Neural-network predictions for known or invented materials

We ran ML-r2SCAN meta-GGA on LaScPd4Zn2 (P-6m2, hexagonal) and found that its average interband contribution to Im(ε) in the 800–2500 nm range is 39.

When TiSeCuAu (I-4m2) is calculated with ML-r2SCAN meta-GGA, the average interband contribution to Im(ε) in the 800–2500 nm range is 26.